Machine-learning estimates, not calculations

β-Si3N4 (P63/m), Ta on Si's site next to Y on Si's site by ML-HSE06 (remark: shallow levels aren't counted) -> thermodynamic charge transition level (0/-1) from the valence band 4.3 eV
C-type Y2O3, W_Y-Na_i complex by ML-estimated HSE06 (remark: shallow levels aren't counted) -> (+1/0) level measured from the valence band maximum 4.7 eV